crystal  symmetry  theory  cohesive energy per atom [eV/atom]
rhombohedral Ba₃MgGa₆O₁₃  #155  ML-DFT-r2SCAN  5.14
rhombohedral Cs₃Sc₁₂N₁₆  #166  ML-DFT-r2SCAN  5.62
rhombohedral Cs₃Ac₂AuS₄  #166  ML-DFT-r2SCAN  4.21
orthorhombic Pb₇Al₁₆TiO₄₀  #42  ML-DFT-r2SCAN  5.59
orthorhombic TiTa₅W₆  #71  ML-DFT-r2SCAN  7.74
rhombohedral Cd₅I₂O₁₂  #146  ML-DFT-r2SCAN  3.09
monoclinic C₁₇H₁₃NO₂  #4  ML-r2SCAN+rVV10  5.29
orthorhombic Nb₃ZnB  #63  ML-DFT-r2SCAN  5.75